ML-r²SCAN+rVV10 gives K2PrSbS4 (Pc) a vibrational Helmholtz free energy at 200 K of 2.2 meV atom⁻¹.